Estimates for ideal, clean interfaces

Ba(110) on B-ended MgB2(0001) (aluminium diboride structure) was studied in estimated r2SCAN+rVV10 (remark: this method has passed no lab check, and failed one on pairs that react), where its ideal work of separation equals 2.95 J/m².
PbSe(110) [Fm-3m] covered by PbCl<sub>2</sub>(100) [Pnma] was studied in estimated r2SCAN+rVV10, where its ideal work of separation equals 0.28 J/m².
Within estimated r2SCAN+rVV10, FeNi<sub>3</sub>(110) [Pm-3m] covered by Nb<sub>5</sub>Se<sub>4</sub>(110) [I4/m] is found to have an ideal work of separation of 2.58 J/m².
Within estimated r2SCAN+rVV10, Er(10-11) [P6<sub>3</sub>/mmc] covered by Tc(10-10) [P6<sub>3</sub>/mmc] is found to have an ideal work of separation of 3.79 J/m².
TbNiSb(110) [F-43m] covered by Pd<sub>2</sub>B(110) [Pnnm] was studied in estimated r2SCAN+rVV10 (remark: this method failed a lab check: work of separation), where its ideal work of separation equals 2.38 J/m².
Cu(110) [Fm-3m] covered by Ti<sub>8</sub>Se<sub>3</sub>(001) [C2/m] was studied in estimated r2SCAN+rVV10, where its ideal work of separation equals 2.78 J/m².
HfO<sub>2</sub>(100) [Pca2<sub>1</sub>] covered by SrSe(100) [Fm-3m] was studied in estimated r2SCAN+rVV10, where its ideal work of separation equals 0.77 J/m².
Within estimated r2SCAN+rVV10, Li<sub>2</sub>Se(110) [Fm-3m] covered by Th(100) [Fm-3m] (remark: this method failed a lab check: work of separation) is found to have an ideal work of separation of 0.85 J/m².
BaSnO<sub>3</sub>(100) [Pm-3m] covered by Mo<sub>2</sub>B(211) [I4/mcm] was studied in estimated r2SCAN+rVV10 (remark: this method failed a lab check: work of separation), where its ideal work of separation equals 2.54 J/m².
Within estimated r2SCAN+rVV10, KAgO(110) [I4/mmm] covered by TiO<sub>2</sub>(101) [P4<sub>2</sub>/mnm] is found to have an ideal work of separation of 0.82 J/m².
Ni<sub>3</sub>Sn<sub>4</sub>(001) [C2/m] covered by AuSn(0001) [P6<sub>3</sub>/mmc] was studied in estimated r2SCAN+rVV10, where its ideal work of separation equals 1.84 J/m².
YbHg(110) [Pm-3m] covered by TiO(20-1) [C2/m] was studied in estimated r2SCAN+rVV10, where its ideal work of separation equals 1.71 J/m².
Ti(0001) on a Zr-terminated ZrB<sub>2</sub>(0001) (aluminium diboride structure) substrate was studied in estimated r2SCAN+rVV10 (remark: this method has passed no lab check, and failed one on pairs that react), where its ideal work of separation equals 4.26 J/m².
YAg(111) [Pm-3m] covered by MoSi<sub>2</sub>(101) [I4/mmm] was studied in estimated r2SCAN+rVV10, where its ideal work of separation equals 3.24 J/m².
Within estimated r2SCAN+rVV10, SrCaGe(100) [Pnma] covered by TlAgTe(001) [Pnma] is found to have an ideal work of separation of 1.3 J/m².
Within estimated r2SCAN+rVV10, R-3m NaLuS2(10-14) on Cc Cu2GeSe3(010) is found to have an ideal work of separation of 0.59 J/m².